Compound & Symmetry & System & Functional & Vacuum work function [eV] \\
\hline
Ac5Sb4I & Immm, #71 & (015) slab & ML-r2SCAN+rVV10 & 3.02 \\